Surrogate-model predictions

Task: estimate the surrogate r²SCAN+rVV10 result for Cmcm YGe3(001) on C2/m Nb6C5(11-1).
Answer: work of interfacial separation 2.72 J m-2